Machine-learning estimates, not calculations

silicon, Bi_Si–V_Si complex carrying total charge 0 by ML-HSE06 → activation energy for migration 1.93 eV
SiC, interstitial Re atoms carrying total charge +1, 4H by estimated HSE06 → migration barrier 3.07 eV